Within ML-r2SCAN+U, Ca2CrTa2O8 in P-1 is found to have a mean electron mass of 7.9 m_e.
Within ML-r²SCAN, Tl2Pd3(P2O7)2 in Imma is found to have a mean electron mass of 2.04 m_e.